formula & method & WF [eV] \\
\hline
antiperovskite La₃SnC (111) & ML-r2SCAN & 2.95 \\